Neural-network predictions for known or invented materials

ML-HSE run on RbLaTiO₄ in P2₁/m finished: estimated bandgap energy = 5.75 eV
ML-HSE run on YPd₂Sn₂ in I4/mmm finished: estimated bandgap energy = 0.00 eV
ML-HSE run on SrY2ZrO6 in R-3 finished: estimated bandgap energy = 6.01 eV
ML-HSE run on Ho₃Ac(OH)₁₂ in C2 (remark: 4f levels left out) finished: estimated bandgap energy = 5.68 eV
ML-HSE run on Mg6GaAg2Bi5F2 in P3221 finished: estimated bandgap energy = 0.00 eV
ML-HSE run on Be₃In₂S₆ in R3 finished: estimated bandgap energy = 3.02 eV
ML-HSE run on CsRh₅O₈ in C2/m finished: estimated bandgap energy = 2.56 eV
ML-G0W0 with spin-orbit coupling run on SrTiZnFe₄GeO₁₂ in P2₁/m finished: estimated bandgap energy = 3.09 eV